Estimated by a model fitted to DFT

{"compound": "HfO2", "space_group": "Pca21", "system": "Nb on Hf's site next to Si on Hf's site", "method": "surrogate HSE06", "binding energy (neutral pair from neutral constituents, isolated defects minus complex) [eV]": 0.17}
{"compound": "rutile SnO2", "space_group": "P42/mnm", "system": "F(i)–C(O) pair", "method": "ML-predicted HSE06", "binding energy (neutral pair from neutral constituents, isolated defects minus complex) [eV]": 2.98}
{"compound": "2H-WSe2", "space_group": "P63/mmc", "system": "Re(W)–C(W) pair", "method": "ML-predicted HSE06", "binding energy (Fermi level at the valence band maximum, isolated defects minus complex) [eV]": -0.02}
{"compound": "InGaZnO4", "space_group": "P2/m", "system": "Sn(Ga)–Re(Zn) pair, ordered mixed crystal", "method": "ML-estimated HSE06", "binding energy (Re(Zn)^+2 + Sn(Ga)^+1 -> (Re(Zn)-Sn(Ga))^+3, isolated defects minus complex) [eV]": -0.65}
{"compound": "diamond-cubic Ge", "space_group": "Fd-3m", "system": "C(i)–V(Ge) pair", "method": "surrogate HSE06", "binding energy (V(Ge)^-1 + C(i)^0 -> (V(Ge)-C(i))^-1, isolated defects minus complex) [eV]": 2.57}
{"compound": "cubic diamond (C)", "system": "Li(i)–F(i) pair", "method": "surrogate HSE06", "binding energy (F(i)^-1 + Li(i)^+1 -> (F(i)-Li(i))^0, isolated defects minus complex) [eV]": 2.02}
{"compound": "alpha-quartz SiO2", "system": "F(O)–Br(O) pair", "method": "surrogate HSE06", "binding energy (Br(O)^+1 + F(O)^+1 -> (Br(O)-F(O))^+2, isolated defects minus complex) [eV]": -0.47}
{"compound": "4H-SiC", "space_group": "P63mc", "system": "Co(i)–F(C) pair", "method": "ML-predicted HSE06", "binding energy (Fermi level at the valence band maximum, isolated defects minus complex) [eV]": -1.87}
{"compound": "β-Si3N4", "system": "I(N)–C(N) pair", "method": "ML-predicted HSE06", "binding energy (neutral pair from neutral constituents, isolated defects minus complex) [eV]": 2.22}
{"compound": "C-type Y2O3", "system": "Na(Y)–Cu(Y) pair", "method": "surrogate HSE06", "binding energy (Cu(Y)^0 + Na(Y)^0 -> (Cu(Y)-Na(Y))^0, isolated defects minus complex) [eV]": 1.32}
{"compound": "Si2N2O", "space_group": "Cmc21", "system": "Na(i)–Co(i) pair", "method": "ML-predicted HSE06", "binding energy (Co(i)^+2 + Na(i)^+1 -> (Co(i)-Na(i))^+3, isolated defects minus complex) [eV]": -1.2}
{"compound": "Si-I", "system": "Ni(i)–C(i) pair", "method": "ML-estimated HSE06", "binding energy (Fermi level in the middle of the gap, isolated defects minus complex) [eV]": 0.88}
{"compound": "anatase TiO2", "system": "W(Ti)–As(Ti) pair", "method": "surrogate HSE06", "binding energy (neutral pair from neutral constituents, isolated defects minus complex) [eV]": 0.62}
{"compound": "monoclinic Ga2O3", "system": "Zr(Ga)–Ni(Ga) pair", "method": "ML-estimated HSE06", "binding energy (Ni(Ga)^-1 + Zr(Ga)^+1 -> (Ni(Ga)-Zr(Ga))^0, isolated defects minus complex) [eV]": 0.45}
{"compound": "α-Al2O3", "space_group": "R-3c", "system": "Cr(i)–F(O) pair", "method": "ML-estimated HSE06", "binding energy (F(O)^-1 + Cr(i)^-1 + e⁻ -> (F(O)-Cr(i))^-3, isolated defects minus complex) [eV]": 1.71}
{"compound": "BN", "space_group": "F-43m", "system": "Sc on B's site next to a vacancy of B", "method": "estimated HSE06", "binding energy (neutral pair from neutral constituents, isolated defects minus complex) [eV]": 1.26}